Machine-learning estimates, not calculations

* 3C-silicon carbide, (Sn(Si)–Au(C)) defect complex: ML-predicted HSE06 pair binding energy (> 0 is attractive) for (Au(C)–Sn(Si)) (q = -1) formed from Au(C) (q = -1) + Sn(Si) (q = 0) 0.37 eV
* rhombohedral lanthanum aluminate, (P(La)–Lu(La)) defect complex: ML-HSE06 pair binding energy (> 0 is attractive) for (Lu(La)–P(La)) (q = -3) formed from Lu(La) (q = 0) + P(La) (q = -3) 0.17 eV
* alpha-quartz SiO2 (space group P3221), As on Si's site next to interstitial Be: ML-HSE06 pair binding energy (> 0 is attractive) for EF at midgap 3.23 eV
* cubic diamond (carbon), (Beᵢ–B(C)) defect complex: estimated HSE06 pair binding energy (> 0 is attractive) for (B(C)–Beᵢ) (q = +1) formed from B(C) (q = -1) + Beᵢ (q = +1) + h⁺ 1.59 eV
* CuAu-I ordered InGaAs2 (space group P-4m2), Na on Ga's site next to Re on In's site, an ordered alloy: ML-HSE06 pair binding energy (> 0 is attractive) for neutral defects 1.61 eV
* HfO2 (space group Pca21), Al on Hf's site next to Nb on Hf's site: surrogate HSE06 pair binding energy (> 0 is attractive) for (Al(Hf)–Nb(Hf)) (q = +2) formed from Al(Hf) (q = +1) + Nb(Hf) (q = +1) 0.18 eV
* beta-Ga2O3 (space group C2/m), Y on Ga's site next to interstitial O: surrogate HSE06 pair binding energy (> 0 is attractive) for EF at midgap 0.42 eV
* anatase titanium dioxide (space group I4₁/amd), (Cl(O)–C(O)) defect complex: estimated HSE06 pair binding energy (> 0 is attractive) for (C(O)–Cl(O)) (q = +7) formed from C(O) (q = +6) + Cl(O) (q = +1) -0.25 eV
* diamond cubic Si (space group Fd-3m), interstitial Cr next to interstitial Cu: ML-HSE06 pair binding energy (> 0 is attractive) for EF at the VBM -0.09 eV
* monoclinic zirconia (space group P2₁/c), (Liᵢ–Fᵢ) defect complex: ML-predicted HSE06 pair binding energy (> 0 is attractive) for (Fᵢ–Liᵢ) (q = 0) formed from Fᵢ (q = -1) + Liᵢ (q = +1) 0.65 eV
* 2H-WS2 (space group P63/mmc), interstitial Co next to interstitial N: ML-predicted HSE06 pair binding energy (> 0 is attractive) for neutral defects 1.52 eV
* diamond-cubic Ge (space group Fd-3m), La on Ge's site next to interstitial O: surrogate HSE06 pair binding energy (> 0 is attractive) for EF at midgap 0.46 eV
* HZO (HfZrO₄) (space group Pc), (Ti(Hf)–Br(O)) defect complex, alloy in an ordered configuration: ML-estimated HSE06 pair binding energy (> 0 is attractive) for (Br(O)–Ti(Hf)) (q = -3) formed from Br(O) (q = -1) + Ti(Hf) (q = -2) 0.48 eV
* zincite (zinc oxide), (Hᵢ–Te(O)) defect complex: ML-HSE06 pair binding energy (> 0 is attractive) for neutral defects 0.17 eV
* 2H-tungsten diselenide, (Sc(W)–Cl(Se)) defect complex: ML-HSE06 pair binding energy (> 0 is attractive) for (Cl(Se)–Sc(W)) (q = 0) formed from Cl(Se) (q = +1) + Sc(W) (q = -1) 1.17 eV
* zincblende gallium arsenide, (Mnᵢ–B(Ga)) defect complex: ML-predicted HSE06 pair binding energy (> 0 is attractive) for (B(Ga)–Mnᵢ) (q = 0) formed from B(Ga) (q = 0) + Mnᵢ (q = 0) 0.21 eV